an ML model of the study of a defect (r2SCAN+rVV10, against HSE06's band edges) gives a substitutional N impurity at the S site in BiAuS2 (space group R-3m) (remark: further charges may be stable) a defect formation energy E_f (EF at midgap, most favorable chemical potentials) of 3.3 eV.